Approximate values from a learned model

With ML-r²SCAN+rVV10, we obtain for tetragonal Mn2O4V in P4_122 a maximum local magnetic moment of 4 μ_B.
With ML-r2SCAN meta-GGA, we obtain for rhombohedral CaCo2Hg5 in R-3m a maximum local magnetic moment of 1.9 μ_B.